compound; space group; case; theory; remark; result
LaY0.25Al0.75O3–Sr0.5Ba0.5TiO3 heterointerface, coherently strained to (001)-oriented LaInO3; -; -; an ML model of a dielectric-dependent hybrid with spin–orbit coupling; this method failed a lab check; conduction band step from LaAl0.75Y0.25O3 to Ba0.5Sr0.5TiO3 -2.6 eV
Ag1 Rh2 Si1; P63/mmc; -; ML-r2SCAN; -; ρ(300 K) 10 μΩ cm
22In2O3–35.4ZnO–25.6WO3–17.1SnO2 glass (mol%); -; -; ML-r2SCAN+rVV10; a learned potential made the glass; mass density (ρ) 6.6 g/cm^3
NaSbO3–La0.5Y0.5Al0.75Sc0.25O3 heterointerface, coherently strained to (001)-oriented LaAlO3; -; -; an ML model of a dielectric-dependent hybrid with spin–orbit coupling; this method failed a lab check; conduction band step from NaSbO3 to La0.5Y0.5Al0.75Sc0.25O3 3.6 eV
P-6m2 NbN(10-10)/Im-3 CoSb3(110); -; -; ML-r2SCAN+rVV10 with HSE06 band edges; this method failed a lab check; n-type Schottky barrier 0.5 eV
Ag3 Cl12 Li1 Na8; I-4c2; -; ML-HSE06+D3; -; predicted band gap 4.2 eV
Al0.5Si0.38La0.12O1.208N0.321 glass; -; -; ML-HSE06; a learned potential made the glass; predicted electronic band gap taking tail states into account 4.4 eV
β-Ga1.75In0.25O3–β-AlGa0.75In0.25O3 heterointerface, coherently strained to (010)-oriented β-ScInO3; -; -; an ML model of a dielectric-dependent hybrid with spin–orbit coupling; this method failed a lab check; valence band step from β-AlIn0.25Ga0.75O3 to β-In0.25Ga1.75O3 0.0 eV
Tl on top of amorphous Al2O3; -; -; ML-r2SCAN; a learned potential made the glass; work of separation W_sep without relaxation 0.3 J/m²
HfSn on top of Ge(110); -; -; ML-r2SCAN; -; interfacial energy σ 0.3 J/m²
As3 Cl14 Hg5 Te3 Tl1; P-42c; -; ML-r2SCAN+rVV10; -; conduction-band effective mass 1.3 m₀
Ca1 Sc2 Te4; Fd-3m; -; ML-r2SCAN; -; optical dielectric constant calculated with r2SCAN 7.5
K2CaPaSe4; P2/m; -; ML-HSE06; -; electronic contribution to the dielectric constant 4.6
Ni3B on top of ZnO(000-1); -; -; ML-r2SCAN with HSE06 band edges; this method failed a lab check; n-type Schottky barrier -0.2 eV
Hg5 Na1; Immm; -; ML-optB86b-vdW; -; predicted band gap 0.0 eV
Fe4 Ir4 Mn4 Rh1 Si3; Cmmm; neutral missing Fe atom, Fe-rich growth conditions; ML-r2SCAN; -; ΔE_f 0.6 eV
O8 Sn5; P1; -; ML-r2SCAN; -; hole eff. mass 1.4 m₀
As1 Ca14 Mn6 N17; Pbcm; pair of As_Ca and Ca_As antisite defects, charge: 0; ML-r2SCAN; -; formation energy of a close antisite pair 4.2 eV
YCo2Ge2; Pbcm; (001) surface; ML-r2SCAN; -; surface energy σ 1.5 J/m²
Br5 Cd2 H5 Mn3 S5; P3m1; -; ML-HSE06; -; electronic contribution to the dielectric constant 4.1
Sc1 Ti2 V1; P4/mmm; (110) face; ML-r2SCAN; -; vacuum work function 3.8 eV
crystalline Rh3Hf on top of amorphous ZrO2, interfacial oxygen 4.5 nm⁻²; -; -; ML-r2SCAN; "a learned potential made the glass; this method failed a lab check"; effective metal work function 4.6 eV
Mg2Rh2Zn; P4/mbm; (100) surface; ML-r2SCAN; -; vacuum work function 3.9 eV
Sr8SeSO6; P42/m; -; ML-r2SCAN and r2SCAN+rVV10; -; electronic contribution to the dielectric constant 3.9
Ca2 O3 Sr1; I4/mmm; -; ML-r2SCAN+D4; -; total (electronic + ionic) dielectric constant 18
La1 Mn1 Nb1 S6 Sr1; Pc; -; ML-r2SCAN+U; -; conduction-band effective mass 1.8 m₀
Ti host with La solute at T = 850 K; -; -; ML-r2SCAN; -; Gibbs free energy of grain boundary segregation -0.4 eV
β-In0.5Al1.5O3–β-Ga0.5Al1.5O3 heterointerface, coherently strained to (010)-oriented β-Al0.75Ga1.25O3; -; -; an ML model of a dielectric-dependent hybrid with spin–orbit coupling; this method failed a lab check; conduction band step from β-Al1.5In0.5O3 to β-Al1.5Ga0.5O3 0.8 eV
Y on diamond(001); -; -; ML-r2SCAN with HSE06 band edges; this method failed a lab check; n-type Schottky barrier 4.3 eV
P4/mbm V3B2(100) on Cmcm KCuO2(010); -; -; ML-r2SCAN+rVV10; this method failed a lab check; ideal work of separation 3.8 J/m²
Ba1 Rh2 Sb2; C2/c; -; ML-r2SCAN+rVV10; -; formation energy from the elements -0.8 eV/atom
Ac1 Bi8 O28 Ta4 Y3; P2/m; pair of Bi_Y and Y_Bi antisite defects, charge: 0; ML-r2SCAN; -; formation energy of a close antisite pair 0.3 eV